Predictions of a model fitted to DFT for possibly hypothetical materials:

With ML-r²SCAN, we obtain for the GaAlPd2 (001) surface (I4/mmm) a surface formation energy of 1.51 J/m2. Calculations on the H_C + C_H antisite pair in C8H7ClO (P212121) (charge: 0) with ML-r²SCAN yield a total energy change on exchanging the positions of two nearby atoms of 0.83 eV. With ML-r²SCAN+rVV10, we obtain for Ba0.51Al0.41Zr0.08O1.28 glass (remark: a learned potential made the glass) a tensile modulus of 59 GPa. Calculations on Ga2ZrO5 (C2/c) with ML-r²SCAN yield a shear elastic modulus of 77 GPa. With an ML model of a dielectric-dependent hybrid + spin-orbit coupling, we obtain for the KTaO3/PbHfO3 heterojunction, coherently strained to (001)-oriented KTaO3 (remark: this method failed a lab check) a CBM of PbHfO3 relative to KTaO3 of 0.16 eV. With ML-r²SCAN, we obtain for Mo5Sb4 (I4/m) (remark: without LO-TO splitting) a highest optical phonon frequency at Γ of 275 cm-1. With ML-r²SCAN on a learned potential's paths, we obtain for In vacancy (V_In) diffusion in In2Y7Se2 (Imm2) (path: the easiest) a migration barrier Em of 1.96 eV. With ML-r²SCAN+rVV10, we obtain for the ZrTe2 (010) surface (C2/m) a work function of 5.04 eV. Calculations on HfLa/SiO2 with ML-r²SCAN (remark: a learned potential made the glass) yield an unrelaxed work of adhesion of 2.49 J/m2. Calculations on the Ag_Pd + Pd_Ag antisite pair in RuPd21Ag4Ni7Sc4 (I4/mmm) (charge: 0) with ML-r²SCAN yield a total energy change on exchanging the positions of two nearby atoms of -0.17 eV. Calculations on Al4ThC4 (P4/n) with ML-r²SCAN (remark: without LO-TO splitting) yield a highest optical phonon frequency at Γ of 820 cm-1. Calculations on monolayer PtSe2 on Y(10-10) with ML-r²SCAN+rVV10 yield a rigid work of separation of 4.31 J/m2. With ML-r²SCAN, we obtain for Sc4SrO6 (Cmcm) a bulk modulus B of 161 GPa. With ML-r²SCAN with HSE06 band edges, we obtain for Se on the Hg site in BeHgSe2 (Pna21) (remark: further charges may be stable) an ε(+/0) − Ev of 0.43 eV. With ML-r²SCAN, we obtain for a neutral Al vacancy in AlLi5HF7 (P213) (Al-rich chemical potentials) a ΔEf of 9.91 eV. Calculations on PbCa3H2 (Cmcm) with ML-r²SCAN yield an effective mass of electrons of 0.265 m_0.